a-Bi–Se–S (23 at.% Bi, 60 at.% Se and 17 at.% S) was studied in ML-DFT (r2SCAN) (remark: a learned potential made the glass), where its εs equals 18.4.

Within ML-r²SCAN+rVV10, a film of HfGeTe₄ (010) [Cmc2₁] on BN (110) [F4̄3m], fit 2 (remark: this method failed a lab check) is found to have an ideal work of separation (W_sep) of 0.23 J/m².

Ca₂Rh₃CuAl₄ (space group P4̄m2) was studied in ML-DFT (r2SCAN), where its ħω_p equals 4.44 eV.

Co₈Mn (space group I4/mmm) was studied in ML-DFT-PBEsol, where its electron-phonon resistivity at 300 K equals 5.4 μΩ-cm.